amorphous Ba47Si33La20 oxide | ML-r²SCAN+rVV10 (remark: a learned potential made the glass) | ⟨CN_cation⟩: 5.98
amorphous Si70Mg17Sr13 oxide | ML-r²SCAN+rVV10 (remark: a learned potential made the glass) | ⟨CN_cation⟩: 4.46
56.7SiO2·40.2TeO2·3.1Al2O3 glass | ML-r²SCAN+rVV10 (remark: a learned potential made the glass) | ⟨CN_cation⟩: 4.00
amorphous W66Hf29Zr5 oxide | ML-r²SCAN+rVV10 (remark: a learned potential made the glass) | ⟨CN_cation⟩: 5.41
83.7HfO2·16.3B2O3 glass | ML-r²SCAN+rVV10 (remark: a learned potential made the glass) | ⟨CN_cation⟩: 5.64
74.2CaO·25.8Al2O3 glass | ML-r²SCAN+rVV10 (remark: a learned potential made the glass) | ⟨CN_cation⟩: 5.09
Al0.66Mg0.34O0.78N0.367 glass | ML-r²SCAN+rVV10 (remark: a learned potential made the glass) | ⟨CN_cation⟩: 4.30
Si0.77Mg0.23O1.541N0.152 glass | ML-r²SCAN+rVV10 (remark: a learned potential made the glass) | ⟨CN_cation⟩: 4.13
amorphous Ta89N11 oxide | ML-r²SCAN+rVV10 (remark: a learned potential made the glass) | ⟨CN_cation⟩: 5.50
amorphous Ti92Ni8 oxide | ML-r²SCAN+rVV10 (remark: a learned potential made the glass) | ⟨CN_cation⟩: 5.62
87.6TiO2·12.4Bi2O3 glass | ML-r²SCAN+rVV10 (remark: a learned potential made the glass) | ⟨CN_cation⟩: 5.77
amorphous La59Al24Hf12Sc5 oxide | ML-r²SCAN+rVV10 (remark: a learned potential made the glass) | ⟨CN_cation⟩: 6.05